| Formula | Symmetry | Theory | Total infrared intensity [km/mol] |
|---|---|---|---|
| LiCuGa2Te4 | I-4 | ML-r2SCAN+rVV10 and r2SCAN | 1276 |
| Mg2ZnO3 | No. 4 | ML-DFT-r2SCAN | 3099 |
| Fr2LiMn3Cu2F15 | P-1 | ML-r2SCAN+U and HSE06 | 5947 |
| Li2CoO2 | No. 71 | ML-r2SCAN and HSE06 | 2386 |
| Ga3Ge2BPtS3O9 | No. 2 | ML-r2SCAN and PBEsol | 12635 |
| Mn2Ga4Si5O18 | Cccm | ML-r2SCAN+U and HSE06 | 20009 |
| TlAgBiAsF8 | No. 198 | ML-DFT-r2SCAN | 3532 |
| Ca16Se3SN8 | No. 166 | ML-DFT-r2SCAN | 18463 |
| Li2FeO2 | No. 71 | ML-PBEsol+U | 2579 |
| Tl2GeS3 | No. 2 | ML-r2SCAN+rVV10 and r2SCAN | 1912 |
| Ba3Nd4Cu6P6O32 | No. 4 | ML-r2SCAN and HSE06 | 28115 |
| CdGa4Sb4S | I-4 | ML-DFT-r2SCAN | 1937 |
| Tl6OCl4 | No. 2 | ML-r2SCAN+rVV10 and r2SCAN | 3415 |
| Ag2MgGeS4 | No. 121 | ML-DFT-r2SCAN | 2244 |
| Li3Ta3OSeSF12 | P4/n | ML-DFT-r2SCAN | 8142 |
| K3Ho2Br9 | No. 167 | ML-r2SCAN+rVV10 and r2SCAN | 1214 |
| Ba2SnS4 | P21/c | ML-r2SCAN+rVV10 and r2SCAN | 2055 |
| Mg3MnSe4 | No. 31 | ML-r2SCAN+rVV10 and HSE06 | 1926 |
| BaPtTeO6 | P-1 | ML-r2SCAN+U and HSE06 | 4740 |
| Bi3(SO6)(BO3) | P63 | ML-DFT-r2SCAN | 15011 |
| Ra2CeOsO6 | Fm-3m | ML-DFT-r2SCAN | 13078 |
| KTbW2O8 | C2/c | ML-r2SCAN and HSE06 | 10698 |
| Bi2TeSeCl2 | No. 156 | ML-r2SCAN+rVV10 and r2SCAN | 1538 |
| K3RbFe4As4 | No. 12 | ML-r2SCAN+rVV10 and HSE06 | 1032 |
| MgHgGeSe4 | No. 40 | ML-r2SCAN+rVV10 and r2SCAN | 1427 |
| Ag2NiPO4 | P1 | ML-DFT-r2SCAN | 4837 |
| InAlTe3 | No. 9 | ML-r2SCAN+rVV10 and r2SCAN | 1044 |
| FeTaO3 | No. 12 | ML-DFT-r2SCAN | 5797 |
| TlSrO2Br | No. 11 | ML-DFT-r2SCAN | 2103 |
| Li4ZnBiPO4 | R-3m | ML-DFT-r2SCAN | 7507 |
| K4CdP2 | R-3m | ML-r2SCAN+rVV10 and r2SCAN | 1230 |
| SnCo2(HPO3)3 | No. 8 | ML-r2SCAN+U and HSE06 | 11408 |